Estimates for ideal, clean interfaces

Within surrogate r2SCAN+rVV10, Pm-3n Nb3Ge(100) on I4/mmm Ba4Sb2O(001) (remark: this method failed a lab check: work of separation) is found to have an interface separation energy of 1.85 J/m^2.
Within surrogate r2SCAN+rVV10, a film of SrHg(100) on SrMg2N2(10-11) (remark: this method failed a lab check: work of separation) is found to have an interface separation energy of 0.83 J/m^2.
a film of iridium(111) on Y4C5(010) was studied in surrogate r2SCAN+rVV10, where its interface separation energy equals 3.98 J/m^2.
a film of lead chloride (100) on tetragonal germanium dioxide (100) was studied in surrogate r2SCAN+rVV10, where its interface separation energy equals 0.48 J/m^2.
Fm-3m Co(111) on Fm-3m KCl(110) was studied in surrogate r2SCAN+rVV10 (remark: this method failed a lab check: work of separation), where its interface separation energy equals 0.53 J/m^2.
a film of IrGe4(10-11) on zinc chloride (110) was studied in surrogate r2SCAN+rVV10 (remark: this method failed a lab check: work of separation), where its interface separation energy equals 0.41 J/m^2.
Within surrogate r2SCAN+rVV10, a film of PtTe(0001) on strontium pyrotantalate (010) (remark: this method failed a lab check: work of separation) is found to have an interface separation energy of 0.36 J/m^2.
Within surrogate r2SCAN+rVV10, a film of LaPd3(111) on aluminum diboride (10-12) is found to have an interface separation energy of 2.85 J/m^2.
Within surrogate r2SCAN+rVV10, I-4 Zr3Te(100) on Cmcm HfSi2(010) is found to have an interface separation energy of 3.51 J/m^2.
Within surrogate r2SCAN+rVV10, a film of vanadium diboride (10-12) on lanthanum phosphide (100) (remark: this method failed a lab check: work of separation) is found to have an interface separation energy of 2.51 J/m^2.
R-3m CaCN2(01-12) on F-43m TiPtGe(110) was studied in surrogate r2SCAN+rVV10, where its interface separation energy equals 1.17 J/m^2.
Within surrogate r2SCAN+rVV10, a film of chrome carbide (100) on LaGa2(10-11) is found to have an interface separation energy of 2.97 J/m^2.
Within surrogate r2SCAN+rVV10, a film of strontium manganite (100) on hexagonal zinc sulfide (10-10) is found to have an interface separation energy of 1.13 J/m^2.
Within surrogate r2SCAN+rVV10, Fm-3m Fe3Al(110) on Pm-3m BaMoO3(110) is found to have an interface separation energy of 2.46 J/m^2.
Within surrogate r2SCAN+rVV10, a film of tetrapalladium sulfide (110) on holmium(10-10) is found to have an interface separation energy of 4.35 J/m^2.
a film of V2MoO8(010) on ε-GaSe(0001) was studied in surrogate r2SCAN+rVV10, where its interface separation energy equals 0.23 J/m^2.
Within surrogate r2SCAN+rVV10, P4132 Ta3Al2C(100) on Fm-3m KBr(100) (remark: this method failed a lab check: work of separation) is found to have an interface separation energy of 0.62 J/m^2.
Within surrogate r2SCAN+rVV10, a film of thorium monotelluride (110) on potassium zinc fluoride (100) (remark: this method failed a lab check: work of separation) is found to have an interface separation energy of 1.36 J/m^2.
Within surrogate r2SCAN+rVV10, R-3m Sb(0001) on R-3m Bi2Te2S(0001) (remark: this method failed a lab check: work of separation) is found to have an interface separation energy of 0.39 J/m^2.
Within surrogate r2SCAN+rVV10, P63/mmc TaS2(0001) on R-3c AlF3(0001) (remark: this method failed a lab check: work of separation) is found to have an interface separation energy of 0.16 J/m^2.
a film of niobium monoboride (111) on BaAu2O4(112) was studied in surrogate r2SCAN+rVV10 (remark: this method failed a lab check: work of separation), where its interface separation energy equals 4.21 J/m^2.
a film of bismuth(01-12) on Cu2SnTe3(010) was studied in surrogate r2SCAN+rVV10, where its interface separation energy equals 0.35 J/m^2.
Within surrogate r2SCAN+rVV10, P42/mnm Ti2N(110) on C2/m NbAs2(001) is found to have an interface separation energy of 4.48 J/m^2.
a film of Zr2Se(100) on barium tungstate (101) was studied in surrogate r2SCAN+rVV10 (remark: this method failed a lab check: work of separation), where its interface separation energy equals 0.52 J/m^2.